Approximate values from a learned model for known or invented materials (not first-principles results).

CrTaO4 in C2/m | ML-r2SCAN+U, with HSE06's ε∞ | static dielectric constant 12.1
Sc2Hf2O7 in Fd-3m | ML-r2SCAN meta-GGA | static dielectric constant 60.7
Cu2HgSiSe2S2 in C2 | ML-r2SCAN meta-GGA | static dielectric constant 14.5
ZnAu2F12 in C2 | ML-r2SCAN and r2SCAN+rVV10 | static dielectric constant 4.73
AgZr(BO3)2 in P-3 | ML-r2SCAN meta-GGA | static dielectric constant 17.0
K2Ti(BO3)2 in R-3m | ML-r2SCAN meta-GGA | static dielectric constant 12.2
Cs3Ca2H7 in I4/mmm | ML-r2SCAN meta-GGA | static dielectric constant 8.9
LiPb2IO6 in P4/mmm | ML-r2SCAN meta-GGA | static dielectric constant 59.5
Eu6Ga2MoRh6O24 in C2/c | ML-r2SCAN meta-GGA | static dielectric constant 21.0
Rb2HgSnSe4 in I-42m | ML-HSEsol | static dielectric constant 9.5
LaPPbCO7 in P2_1/c | ML-HSE06 hybrid DFT | static dielectric constant 17.2
NaGdP4O12 in P2_1/c | ML-r2SCAN meta-GGA | static dielectric constant 6.6
Sr2DyRuO6 in P2_1/c | ML-r2SCAN and HSE06 | static dielectric constant 21.8
Bi2SnTe4 in C2/m | ML-r2SCAN and r2SCAN+rVV10 | static dielectric constant 115
Rb2Fe3I8·H2O in Cm | ML-r2SCAN and r2SCAN+rVV10 | static dielectric constant 8.7
Ac2Hf2TaNbO12 in P2 | ML-PBE0 | static dielectric constant 21.5
CuCrF5 in C2/c | ML-r2SCAN+U and HSE06 | static dielectric constant 6.28
CsTe2O6 in C2/m | ML-r2SCAN meta-GGA | static dielectric constant 18.2
BaGa2GeO6 in C2/c | ML-r2SCAN meta-GGA | static dielectric constant 9.3
Pr4Bi6C15O45 in R3m | ML-r2SCAN, with HSE06's ε∞ | static dielectric constant 13.6
Lu6WO12 in R-3 | ML-r2SCAN meta-GGA | static dielectric constant 23.5
ScAl2N3 in Pmn2_1 | ML-r2SCAN meta-GGA | static dielectric constant 11.5
Mg2TePo in Cm | ML-r2SCAN and r2SCAN+rVV10 | static dielectric constant 8.0
C3H5N5O6 in P-1 | ML-HSE06 hybrid DFT | static dielectric constant 4.56
MgScAlO4 in P21/m | ML-PBEsol+U | static dielectric constant 13.9
ZrNi4As4O17 in Cmc2_1 | ML-r2SCAN+U and HSE06 | static dielectric constant 10.7
Ra2Na3TaO6 in C2/m | ML-r2SCAN meta-GGA | static dielectric constant 18.9
CdGeAs2 in I-42d | ML-r2SCANh | static dielectric constant 15.8
Ac3TiMn3Tc5Ni3O27 in Cc | ML-r2SCAN+U and PBEsol+U | static dielectric constant 24.7
Ca3Ge2P4 in C2/c | ML-r2SCAN and r2SCAN+rVV10 | static dielectric constant 15.7
Ca2V2O7 in C2/c | ML-r2SCAN meta-GGA | static dielectric constant 8.5
LuZnGaO4 in R3m | ML-r2SCANh | static dielectric constant 12.1